Machine-learning estimates (not calculations).

With ML-r2SCAN+rVV10, we obtain for the NbAu2 (10-11) (P6/mmm)/YScO3 (100) (Pnma) interface, lattice match 2 (remark: this method failed a lab check) a work per unit area to separate the interface into two free surfaces of 1.72 J m⁻².

With ML-r2SCAN+rVV10, we obtain for orthorhombic InSCl (Pmmn, no. 59) (temperature: 300) a mean κ_lat at 300 K with no phonon–isotope scattering (r2SCAN phonon BTE) of 4.7 W m-1 K-1.

Calculations on the (112) surface of CdCuO2 (P4/mmm) (from the bulk band edges) with ML-r2SCAN yield an ionization energy of 4.96 eV.

Calculations on the (10-10) surface of Ba2PdAu (P-3m1) with ML-r2SCAN yield a work function φ of 1.99 eV.